compound  method  remark  εs
melt-quenched amorphous Te₀.₄₆Al₀.₂₉Ge₀.₂₅O₁.₈₅₅  ML-r2SCAN  a learned potential made the glass  11.6
melt-quenched amorphous Al₂₆P₃₉Sb₅Se₃₀  ML-r2SCAN  a learned potential made the glass  12.2
melt-quenched amorphous Si₀.₇₂K₀.₂₁Ca₀.₀₇O₁.₆₁₅  ML-r2SCAN  a learned potential made the glass  5.56
melt-quenched amorphous Zr₀.₆₃Si₀.₂₃Ti₀.₁₄O₂  ML-r2SCAN  a learned potential made the glass  17.6